Surrogate-model predictions

formula; symmetry; case; functional; remark; result
2H-tungsten diselenide; P6_3/mmc; F_Se–H_i; surrogate DFT-HSE06; -; binding energy (positive if they attract) (F_Se(-1) + H_i(0) → F_Se–H_i(-1)) 0.99 eV
cubic BAs; F-43m; C on As's site next to In on B's site; ML-estimated DFT-HSE06; shallow levels aren't counted; transition level above valence band (0/-1) 0.12 eV
tetragonal zirconium dioxide; -; migration of the Ti interstitial, q=+4; ML-DFT-r2SCAN; -; migration barrier 2.15 eV
hexagonal La2O3; P-3m1; Mn on La's site next to N on O's site; ML-estimated DFT-HSE06; shallow levels aren't counted; transition level below conduction band (-3/-4) 0.08 eV
baddeleyite-type hafnia; -; Sc_Hf–Ta_Hf; estimated DFT-HSE06; -; binding energy (positive if they attract) (Fermi level at the host's own trapped hole's level) -0.09 eV
monoclinic ordered Hf0.5Zr0.5O2; Pc; Fe_Zr–Ta_Zr, alloy with ordered site occupancy; surrogate DFT-HSE06; -; binding energy (positive if they attract) (Fe_Zr(0) + Ta_Zr(+1) → Fe_Zr–Ta_Zr(+1)) 0.1 eV
diamond cubic Si; Fd-3m; Ni on Si's site next to interstitial Be; estimated DFT-HSE06; -; binding energy (positive if they attract) (between neutral defects) 1.17 eV
zircon-type ZrSiO4; -; Na_Zr–Y_Zr; ML-estimated DFT-HSE06; -; binding energy (positive if they attract) (Na_Zr(0) + Y_Zr(-1) → Na_Zr–Y_Zr(-1)) 0.24 eV
α-Al2O3; R-3c; Fe on Al's site next to P on Al's site; ML-DFT-HSE06; -; binding energy (positive if they attract) (Fe_Al(-2) + P_Al(-2) → Fe_Al–P_Al(-4)) 0.11 eV
zinc(II) selenide; -; migration of the Ba interstitial, q=+2; ML-DFT-r2SCAN; -; migration barrier 1.14 eV
aluminum nitride; -; Br_N–Mg_Al; ML-predicted DFT-HSE06; -; binding energy (positive if they attract) (between neutral defects) 4.52 eV
anatase titania; I4_1/amd; Sc_Ti–Mn_i; surrogate DFT-HSE06; -; binding energy (positive if they attract) (Fermi level at the conduction band's bottom) 0.13 eV
α-quartz germania; -; migration of the Sb interstitial, q=+5; ML-DFT-r2SCAN; -; migration barrier 1.68 eV
wurtzite ZnO; P63mc; Na on Zn's site next to Si on O's site; ML-DFT-HSE06; shallow levels aren't counted; transition level above valence band (+3/+1) 1.13 eV
2H-MoS2; P63/mmc; Na on Mo's site next to a vacancy of Mo; ML-DFT-HSE06; -; binding energy (positive if they attract) (Na_Mo(-2) + v_Mo(-1) → Na_Mo–v_Mo(-3)) 1.41 eV
cubic indium(III) oxide; -; C_In–Ge_In; ML-estimated DFT-HSE06; -; binding energy (positive if they attract) (C_In(+1) + Ge_In(+1) → C_In–Ge_In(+2)) 0.35 eV
zinc-blende GaAs; F-43m; F on As's site next to Si on Ga's site; ML-predicted DFT-HSE06; -; binding energy (positive if they attract) (F_As(0) + Si_Ga(+1) → F_As–Si_Ga(+1)) 0.58 eV
quartz (silicon dioxide); P3_221; P_O–Li_i; surrogate DFT-HSE06; shallow levels aren't counted; transition level above valence band (+3/+2) 0.48 eV
zinc-blende InP; F-43m; Ca on In's site next to a vacancy of In; surrogate DFT-HSE06; shallow levels aren't counted; transition level above valence band (-1/-2) 1.02 eV
β-silicon nitride; -; migration of the Fe interstitial, q=+2; surrogate DFT-HSE06; -; migration barrier 0.38 eV
AlAs; F-43m; Zr migration by the interstitial mechanism, zinc-blende, charge +2; estimated DFT-r2SCAN; -; migration barrier 1.83 eV
h-boron nitride; -; Cd_B–F_N; ML-estimated DFT-HSE06; -; binding energy (positive if they attract) (Cd_B(-1) + F_N(+1) → Cd_B–F_N(0)) 3.55 eV
4H-silicon carbide; -; Cd_Si–K_i; ML-predicted DFT-HSE06; -; binding energy (positive if they attract) (Cd_Si(-1) + K_i(+1) → Cd_Si–K_i(0)) 0.85 eV
ordered crystalline IGZO; -; migration of the Co interstitial, q=+3; ML-DFT-r2SCAN; -; migration barrier 1.37 eV
2H-tungsten disulphide; -; Nb_W–Mn_i; ML-predicted DFT-HSE06; shallow levels aren't counted; transition level above valence band (+1/0) 1.17 eV
fluorite calcium fluoride; -; As_Ca–C_i; ML-estimated DFT-HSE06; shallow levels aren't counted; transition level above valence band (-3/-4) 8.75 eV
MgO; Fm-3m; Na migration by the vacancy mechanism, rock-salt, on Mg's site, paired with a vacancy of Mg, charge -3; surrogate DFT-r2SCAN; -; migration barrier 2.05 eV
GaN; P63mc; Ag migration by the interstitial mechanism, wurtzite, charge +1; surrogate DFT-r2SCAN; -; migration barrier 0.75 eV
orthorhombic yttrium trifluoride; -; migration of the Ta interstitial, q=+2; estimated DFT-HSE06; -; migration barrier 1.71 eV
gallium(III) phosphide; -; In_Ga–Se_P; ML-DFT-HSE06; -; binding energy (positive if they attract) (In_Ga(0) + Se_P(+1) → In_Ga–Se_P(+1)) 0.03 eV
zincblende Si0.5Ge0.5; -; Ga_Si–N_Ge, alloy with ordered site occupancy; ML-predicted DFT-HSE06; shallow levels aren't counted; transition level above valence band (0/-1) 0.89 eV
hafnon (hafnium orthosilicate); -; Al_Si–Be_Si; ML-predicted DFT-HSE06; -; binding energy (positive if they attract) (between neutral defects) 0.98 eV